CdCuO₂ in Cmcm, neutral V_Cu defect, under copper-rich conditions by ML-r2SCAN meta-GGA -> E_f 2.19 eV
YAgTe₂ in P2/m, neutral V_Ag defect, under silver-rich conditions by ML-r2SCAN meta-GGA -> E_f 0.36 eV
Mn3Rh4 in I4/mmm, neutral Mn vacancy, Mn-rich by ML-r2SCAN meta-GGA -> E_f 2.46 eV
ScTiB₃ in Cmcm, neutral V_B defect, under boron-rich conditions by ML-r2SCAN meta-GGA -> E_f 3.18 eV
YHf₂B₂ in I4/mmm, neutral V_Hf defect, under hafnium-rich conditions by ML-r2SCAN meta-GGA -> E_f 3.66 eV
PdZnAl3 in Cmce, neutral Zn vacancy, Zn-rich by ML-r2SCAN meta-GGA -> E_f 0.82 eV
La₆AsS₅ in C2/m, neutral V_S defect, under sulfur-rich conditions by ML-r2SCAN meta-GGA -> E_f 5.17 eV
CuO₂ in C2/m, neutral V_O defect, under oxygen-rich conditions by ML-r2SCAN+U -> E_f 0.21 eV
K3NaP2O6F2 in P-3m1, neutral O vacancy, O-rich by ML-r2SCAN meta-GGA -> E_f 4.76 eV
MoRe₂As₇ in I4/mmm, neutral V_As defect, under arsenic-rich conditions by ML-r2SCAN meta-GGA -> E_f 2.10 eV
Y₂TiO₄(GeO₃) in P1̄, neutral V_O defect, under oxygen-rich conditions by ML-r2SCAN meta-GGA -> E_f 3.88 eV
Pd2Sn5 in C2/c, neutral Pd vacancy, Pd-rich by ML-r2SCAN+rVV10 -> E_f 1.59 eV
Zr5Se2N5 in C2/m, neutral N vacancy, N-rich by ML-r2SCAN meta-GGA -> E_f 2.98 eV
Al₁₂InGa₃As₁₆ in P1̄, neutral V_In defect, under indium-rich conditions by ML-r2SCAN+rVV10 -> E_f 3.81 eV
Fe4GaZn3 in Pmmm, neutral Fe vacancy, Fe-rich by ML-r2SCAN meta-GGA -> E_f 0.90 eV
ZrMnZn in Pnma, neutral Mn vacancy, Mn-rich by ML-r2SCAN meta-GGA -> E_f 1.68 eV
MgInGaS₄ in R3̄m, neutral V_S defect, under sulfur-rich conditions by ML-r2SCAN+rVV10 -> E_f 2.13 eV
AgTaO₃ in R3c, neutral V_Ta defect, under tantalum-rich conditions by ML-r2SCAN meta-GGA -> E_f 14.18 eV
Ce₅Ir₂ in C2/c, neutral V_Ir defect, under iridium-rich conditions by ML-r2SCAN meta-GGA -> E_f 2.89 eV
Sr2PtBiN in P4/mmm, neutral Sr vacancy, Sr-rich by ML-r2SCAN+rVV10 -> E_f 3.21 eV
TaPd₅Zn₄ in P4/mmm, neutral V_Zn defect, under zinc-rich conditions by ML-r2SCAN meta-GGA -> E_f 1.48 eV
NaNbO₃ in R3m, neutral V_O defect, under oxygen-rich conditions by ML-r2SCAN meta-GGA -> E_f 5.50 eV
KHf₂TiN₄ in Pm, neutral V_N defect, under nitrogen-rich conditions by ML-DFT (PBEsol) -> E_f 3.76 eV
CrWN₂ in Cmcm, neutral V_N defect, under nitrogen-rich conditions by ML-r2SCAN meta-GGA -> E_f 2.12 eV